Wherever a method is named below, the value is a machine-learned estimate of what it would give, not a calculation or measurement. Some random noise has been added.

The surrogate HSE06 pairing energy (isolated neutral defects minus neutral pair, positive if bound) for Ag at an interstitial site and the Pd_i defect in adjacent positions in the Ge lattice is 0.9 eV.
Next is one Ag atom in place of a host Ge atom and the Nb-on-Ge substitution in adjacent positions in the germanium lattice, where surrogate HSE06 puts the binding energy (drop in energy from two distant neutral defects to one neutral pair) at about 1.6 eV.
The surrogate HSE06 overall binding energy for a dopant-vacancy complex of composition Se2Al2V in Si (remark: all defects neutral) is 7.34 eV.
Surrogate HSE06 association energy (energy released on pairing, with all species neutral) for the 1NN complex of a single Zn atom replacing Ge with an interstitial Ru atom in Ge (Fd-3m): 1.8 eV.
When Si (Fd-3m) containing the B_i defect attached to the vacancy-centred In4V cluster is treated with surrogate HSE06, the capture energy (drop in energy on adding one neutral interstitial to the neutral cluster) is 1.5 eV.
The surrogate HSE06 defect-pair binding energy for SiGe, ordered as zinc blende (the real alloy is random) containing one Ni atom in place of a host Ge atom and substitutional Cr on the Ge site as nearest neighbours (remark: all defects neutral) is 0.6 eV.
The entry for Si with Ag at a site normally held by Si sitting right next to S occupying one Si site records the surrogate HSE06 complex binding energy (sum of the two neutral formation energies minus that of the neutral pair) as 2.6 eV.
The predicted attachment energy (one extra neutral interstitial joining a neutral cluster, positive if bound) for the dopant-decorated vacancy As4V in silicon with Pd at an interstitial site attached, using surrogate HSE06, is 1.9 eV.
